Surrogate-model predictions

When the Cl_S–Si_S complex in molybdenite (MoS2) in P6_3/mmc, no. 194 is calculated with ML-predicted HSE06 (remark: shallow levels aren't counted), the transition level above valence band (+1/0) is 0.29 eV.
We ran surrogate HSE06 on the Al_In–As_O complex in c-In2O3 and found that its binding energy (positive if they attract) (Al_In(0) + As_O(+5) → Al_In–As_O(+5)) is 1.22 eV.
We ran estimated HSE06 on interstitial Sn diffusion in fluorite-type CaF2 (charge state +2) and found that its migration barrier is 1.83 eV.
When the K_i–Mn_i complex in wurtzite GaN is calculated with ML-HSE06, the binding energy (positive if they attract) (between neutral defects) is 0.26 eV.
We ran ML-r²SCAN on interstitial vanadium diffusion in β-Ga2O3 (charge state +2) and found that its migration barrier is 0.94 eV.
When the Ga_Si–Sn_Si complex in alpha-quartz SiO2 is calculated with ML-predicted HSE06, the binding energy (positive if they attract) (Fermi level at the conduction band's bottom) is -1.11 eV.
We ran ML-predicted HSE06 on S on O's site next to interstitial Na in HfO2 in Pca21 and found that its binding energy (positive if they attract) (S_O(-1) + Na_i(-1) → S_O–Na_i(-2)) is 0.49 eV.
When the C_Al–Cd_Al complex in α-Al2O3 is calculated with surrogate HSE06 (remark: shallow levels aren't counted), the transition level above valence band (+2/+1) is 0.53 eV.
When the In_Hf–Li_Zr complex in ordered Hf0.5Zr0.5O2 in Pc, no. 7 (an ordered alloy) is calculated with ML-HSE06, the binding energy (positive if they attract) (In_Hf(0) + Li_Zr(0) → In_Hf–Li_Zr(0)) is 1.03 eV.
We ran estimated r²SCAN on Ti migration by the interstitial mechanism in ZnO in P63mc (wurtzite, charge +3) and found that its migration barrier is 1.15 eV.
We ran ML-estimated r²SCAN on vacancy-mediated F diffusion on the O sublattice in rutile TiO2 (charge state +3) and found that its migration barrier is 0.97 eV.
When interstitial Ag diffusion in zinc-blende ZnS (charge state +2) is calculated with ML-predicted r²SCAN, the migration barrier is 0.44 eV.